Surrogate-model predictions

According to ML-r2SCAN+rVV10, P21/c MoO2(010) on Im-3m Fe(100) has an ideal work of separation of 2.23 J/m².
At the ML-r2SCAN+rVV10 level, Fm-3m Cu(100) on P-43m Cu3NbS4(100) (remark: this method failed a lab check: work of separation) shows an ideal work of separation of 1.1 J/m².
According to ML-r2SCAN+rVV10, the hexagonal Zr(0001)/cubic LuPd(100) interface has an ideal work of separation of 3.35 J/m².
At the ML-r2SCAN+rVV10 level, the Cu3Au-type VIr3(100)/α-Ti3AlC2(0001) interface shows an ideal work of separation of 6.26 J/m².